Values estimated by a neural network for real and hypothetical materials (not simulated directly):

PbAl2Te4 (P4/nbm) | ML-r²SCAN+rVV10 | average electron effective mass: 0.30 m_0
KSrCoH6 (F-43m) | ML-r2SCAN | average electron effective mass: 0.87 m_0